amorphous SiO2-CaO-La2O3 (24 mol% CaO and 4.2 mol% La2O3, balance SiO2) by ML-r2SCAN meta-GGA (remark: a learned potential made the glass) => total dielectric constant (electronic + ionic) 7.4
CsCa4Bi2Sb2Rh3 (P4/mmm) by ML-r2SCAN+rVV10 => bulk modulus K 41 GPa
Sr2SnS4 (Ama2), nickel on the tin site by ML-r2SCAN+rVV10 with HSE06 band edges (remark: further charges may be stable) => (0/−) charge transition level above the VBM 1.3 eV
MoOF4 (P4/n), fluorine vacancy defect by ML-DD-RSH-CAM (remark: further charges may be stable) => (+/0) charge transition level above the VBM 5.5 eV
Ca2Ni5Ge4 (C2/m) by ML-r2SCAN meta-GGA => bulk resistivity at room temperature 43 μΩ·cm
Sr12Ga6Al (Im-3) by ML-r2SCAN meta-GGA => modulus of rigidity 13 GPa
Sc3IrO6 (R-3), neodymium on the scandium site by an ML model of the study of a defect (r2SCAN, against HSE06's band edges, with one trapped carrier's self-interaction removed) (remark: further charges may be stable) => mid-gap defect formation energy in the most favourable chemical-potential limit 0.8 eV
film of MoNi3 on 3C-SiC(110) by ML-r2SCAN meta-GGA => interfacial energy per unit area (γ_int) 1.8 J/m²
IrSr2C3H (P4/mbm) by ML-r2SCAN meta-GGA => predicted energy band gap 0.1 eV
GdEr3H4Se4O4 (C222) by ML-r2SCAN+rVV10 => CBM effective mass 2.1 m₀
a-Be0.6Ge0.4O1.2N0.13 on a SiGe substrate by ML-r2SCAN with hybrid band edges (remark: a learned potential made the glass; this method failed a lab check) => conduction-band edge of Be0.6Ge0.4O1.2N0.13 above that of SiGe 1.4 eV
AgScP2Se6 (P-31c), bromine on the selenium site by ML-HSE06 hybrid DFT (remark: further charges may be stable) => (0/−) charge transition level above the VBM 1.1 eV